Estimates for ideal, clean interfaces

With ML-predicted r²SCAN+rVV10, we obtain for niobium(110) deposited on SrHg(110) a work of separation W_sep of 2.01 J/m².